Estimates for ideal, clean interfaces

| Crystal | Theory | Remark | Work of separation W_sep [J m⁻²] |
|---|---|---|---|
| KDyS2(10-11)/SnSe(100) [Pnma] | surrogate r2SCAN+rVV10 | - | 0.34 |
| interface between Nb(110) and NiSi(210) | surrogate r2SCAN+rVV10 | this method has passed no lab check, and failed one on pairs that react | 3.71 |
| Zr2Ni(110)/Ru7B3(11-20) | surrogate r2SCAN+rVV10 | - | 5.39 |
| Fm-3m YB12(111) on Pm-3m NdCd(110) | surrogate r2SCAN+rVV10 | - | 3.35 |